Q: What does ML-r2SCAN with HSE06 band edges give for Hf2Si on diamond(110) (remark: this method failed a lab check)?
A: The Schottky barrier height for electrons is 4.30 eV.

Q: What does ML-r2SCAN with HSE06 band edges give for the cobalt disilicide/zinc oxide (000-1) contact (remark: this method failed a lab check)?
A: The Schottky barrier height for electrons is -0.02 eV.

Task: estimate the ML-r2SCAN with HSE06 band edges result for the Ni2In/AlGaAs2(001) contact (remark: this method failed a lab check).
Answer: Schottky barrier height for electrons 0.96 eV

Task: estimate the ML-r2SCAN with HSE06 band edges result for the HfGa3/F-terminated diamond(001) contact (remark: this method failed a lab check).
Answer: Schottky barrier height for electrons 0.89 eV

Q: What does ML-r2SCAN with HSE06 band edges give for the CoGa/zinc oxide (0001) contact (remark: this method failed a lab check)?
A: The Schottky barrier height for electrons is -0.07 eV.

Q: What does ML-r2SCAN with HSE06 band edges give for the lanthanum/β-Ga2O3(001) contact (remark: this method failed a lab check)?
A: The Schottky barrier height for electrons is -0.12 eV.

Q: What does ML-r2SCAN with HSE06 band edges give for the Hf5Sn3/O-terminated diamond(110) contact (remark: this method failed a lab check)?
A: The Schottky barrier height for electrons is 3.07 eV.

Task: estimate the ML-r2SCAN with HSE06 band edges result for the indium triphosphide/aluminum antimonide (110) contact (remark: this method failed a lab check).
Answer: Schottky barrier height for electrons 0.93 eV

Task: estimate the ML-r2SCAN with HSE06 band edges result for the tantalum disilicide/zinc oxide (10-10) contact (remark: this method failed a lab check).
Answer: Schottky barrier height for electrons -0.16 eV

Q: What does ML-r2SCAN with HSE06 band edges give for the V2Ga5/aluminum nitride (10-10) contact (remark: this method failed a lab check)?
A: The Schottky barrier height for electrons is 2.46 eV.

Task: estimate the ML-r2SCAN with HSE06 band edges result for the VNi3/aluminum arsenide (001) contact (remark: this method failed a lab check).
Answer: Schottky barrier height for electrons 0.97 eV

Q: What does ML-r2SCAN with HSE06 band edges give for the Y3Ge5/3C-SiC(110) contact (remark: this method failed a lab check)?
A: The Schottky barrier height for electrons is 0.62 eV.

Q: What does ML-r2SCAN with HSE06 band edges give for PdSn4 on BP(110) (remark: this method failed a lab check)?
A: The Schottky barrier height for electrons is 1.40 eV.

Q: What does ML-r2SCAN with HSE06 band edges give for MoIr3 on BeTe(110) (remark: this method failed a lab check)?
A: The Schottky barrier height for electrons is 1.70 eV.

Task: estimate the ML-r2SCAN with HSE06 band edges result for the HfIr3/β-Ga2O3(100) contact (remark: this method failed a lab check).
Answer: Schottky barrier height for electrons 0.40 eV

Task: estimate the ML-r2SCAN with HSE06 band edges result for the rhodium/6H-SiC(0001) contact (remark: this method failed a lab check).
Answer: Schottky barrier height for electrons 1.70 eV

Task: estimate the ML-r2SCAN with HSE06 band edges result for the VIr3/silicon(001) contact, with interfacial S (remark: this method failed a lab check).
Answer: Schottky barrier height for electrons 0.56 eV

Q: What does ML-r2SCAN with HSE06 band edges give for the Ti4P3/aluminum nitride (000-1) contact (remark: this method failed a lab check)?
A: The Schottky barrier height for electrons is 2.38 eV.

Q: What does ML-r2SCAN with HSE06 band edges give for the ZrNi2Si2/aluminum antimonide (001) contact (remark: this method failed a lab check)?
A: The Schottky barrier height for electrons is 1.06 eV.

Task: estimate the ML-r2SCAN with HSE06 band edges result for the trinickel silicide/In2AsP(001) contact (remark: this method failed a lab check).
Answer: Schottky barrier height for electrons 0.04 eV

Q: What does ML-r2SCAN with HSE06 band edges give for the ZrBi/c-BN(110) contact (remark: this method failed a lab check)?
A: The Schottky barrier height for electrons is 2.85 eV.

Task: estimate the ML-r2SCAN with HSE06 band edges result for the VPt3/diamond(001) contact (remark: this method failed a lab check).
Answer: Schottky barrier height for electrons 4.27 eV

Task: estimate the ML-r2SCAN with HSE06 band edges result for the Ni4B3/AlGaN2(0001) contact (remark: this method failed a lab check).
Answer: Schottky barrier height for electrons 2.16 eV

Q: What does ML-r2SCAN with HSE06 band edges give for Ni4B3 on AlN(10-10) (remark: this method failed a lab check)?
A: The Schottky barrier height for electrons is 2.63 eV.